In$_{7}$GaO$_{12}$ (C2/c), chromium incorporated on the gallium sublattice ($\mathrm{Cr_{Ga}}$) by ML-DD-RSH-CAM (remark: further charges may be stable) → transition level above valence band (0/-1) 3.72 eV
a-Se$_{59}$Sb$_{22}$Si$_{12}$Ga$_{7}$ by ML-HSE06 (remark: a learned potential made the glass) → predicted gap without tail states 2.24 eV
Mg$_{0.8}$Zr$_{0.2}$O$_{1.2}$/GaN by ML-r²SCAN with hybrid band edges (remark: a learned potential made the glass; this method failed a lab check) → electron barrier 1.27 eV
CsNa$_{2}$PSe$_{4}$ (I-42m) by ML-r²SCAN+rVV10 → hole mass 1.90 m_e
InGaAs (In content 75%)/AlAsSb (Sb content 75%) heterostructure, (001) orientation, at the in-plane lattice constant of In$_{0.25}$Al$_{0.75}$Sb by ML-HSE06 + SOC (remark: this method failed a lab check) → electron barrier from the first layer into the second 1.21 eV
monolayer BiOCl on AuIn2(111) by ML-r²SCAN+rVV10 → unrelaxed work of separation 0.27 J/m²
Sr3MgO (Pm-3m), (210) surface by ML-r2SCAN → work function 2.67 eV
KTa$_{0.25}$Nb$_{0.75}$O$_{3}$/PbSnO$_{3}$ heterostructure, (001) orientation, at the in-plane lattice constant of LaScO$_{3}$ by an ML model of a dielectric-dependent hybrid + SOC (remark: this method failed a lab check) → electron barrier from the first layer into the second 0.50 eV